Approximate values from a learned model.

Calculations on Zn3Se2O9 in P21/m with ML-DFT (r2SCAN) yield a vibrational free energy F_vib at T = 50 K of 69.6 meV atom⁻¹.